Estimates, from a fitted model

# ML-estimated longitudinal velocity [km s⁻¹]; ML-estimated atomic volume [Å³]; ML-estimated linear thermal expansion coefficient [ppm/K]
Zr$_{1.12}$Ir$_{0.98}$Sb$_{0.81}$Ga$_{0.09}$ (F-43m, #216) | 4.67 19.84 7.3
LuNi0.9Co0.1Sb (F-43m) | 4.46 20.0 11.2
CdInAgSe3 | 3.51 27.6 4.2
Ar3Co | 3.28 29.5 32.5
LuNi0.99Co0.01Sb | 4.46 20.0 11.4
CoKSi (P4/nmm, #129) | 4.16 24.6 24.7
Zn$_{0.666}$Ni$_{0.074}$Fe$_{0.18}$Mg$_{0.08}$Al$_{1.99}$O$_{4}$ (Fd-3m, #227) | 8.9 9.50 6.6
Ca$_{3}$Co$_{2}$Se$_{12}$Si$_{3}$ | 3.83 24.2 12.9
CaCoK$_{2}$P$_{3}$Sr | 4.54 26.5 20.9
AsCoTi | 6.3 13.64 10.2
Ir$_{3}$O | 5.0 12.79 6.1
CoGe2 (I4/mcm) | 5.3 14.23 14.8
Ca$_{2}$O$_{4}$Ti | 8.2 12.30 12.5
BaFeRbAs2 | 3.37 29.4 19.4
SiTi$_{3}$ | 7.0 15.87 9.7
Ag$_{2}$S$_{0.95}$O$_{0.05}$ (P2$_{1}$/c, #14) | 3.14 18.87 20.1